crystal, symmetry, case, method, result
V2AsO6, Pc, -, ML-r2SCAN+U, energy distance from the lowest conduction band to the next 0.07 eV
Pd8SnP2, C2/m, -, ML-r2SCAN, Pugh ratio (K/G) 4.06
V3Cr, "R-3m, no. 166", neutral Cr vacancy (Vac_{Cr}), ML-r2SCAN, net moment change per monovacancy (ΔM_vac) 1.075 μB
Na2BaMg2SiTe2, "C2, no. 5", -, ML-r2SCAN, cohesive energy (E_coh) 3.00 eV/atom
Zr24Ti12Zn4Os9O5, "R-3m, no. 166", -, ML-r2SCAN, hyperbolic bandwidth 0.000 eV
PtInSn, "I4/mmm, no. 139", -, ML-r2SCAN, elastic modulus 96 GPa
Mg2FeWN4, "P6_3/mmc, no. 194", -, ML-HSE06, largest atomic magnetic moment 3.33 μB
Y4MgIn2, "R-3m, no. 166", -, ML-r2SCAN, smallest intraband plasma frequency 1.90 eV